Te62Ga17Se17As4 glass | ML-r2SCAN+D3 (remark: a learned potential made the glass) | energy of formation: -0.11 eV atom⁻¹
Te50As22Ge12Sb11Se5 glass | ML-r2SCAN+D3 (remark: a learned potential made the glass) | energy of formation: 0.06 eV atom⁻¹
amorphous Si85Al15 oxynitride with 19% N | ML-DFT (r2SCAN) (remark: a learned potential made the glass) | energy of formation: -2.50 eV atom⁻¹
Ga2O3-La2O3-SiO2 glass (molar ratio 40.7:28.8:30.5) | ML-DFT (r2SCAN) (remark: a learned potential made the glass) | energy of formation: -2.94 eV atom⁻¹